Estimates, from a fitted model

For each compound: ML-estimated energy gap [electronvolts]; ML-estimated shear modulus μ [GPa]
MgSi0.96Ge0.04O3 = 8.08 100
Cs0.97Na0.03H = 4.15 6.3
La2Mg0.95Zn0.05CrO6 = 1.43 74
AgBiBr2.85Cs2I3.15 = 2.05 8
Ca2HfO4 = 5.88 77
rhombohedral La0.24Nd0.96Sr2.7IrO7.35 (#166) = 1.17 51
Cu2ZnSn0.93Si0.07S4 = 1.58 30
Ca9InGaO12 = 5.09 68
CaDy2O4 = 5.37 66
Ca(TeCCl)2 = 2.29 8
Li2EuSiSe4 = 2.44 21
EuAs2S4 = 1.66 16
CrNb0.1Ta0.9O4 = 2.82 110
Ga2S2.8Se0.2 = 2.95 24
Gd0.58Dy0.42VO4 = 3.60 48
Eu0.2Sr0.8Se = 2.54 28